# Estimates from a network trained on simulations for real and hypothetical materials

ML-PBEsol gives Ge<sub>2</sub>HfNi<sub>4</sub>SbTi<sub>2</sub>(010) [No. 44] a work function of 4.24 eV.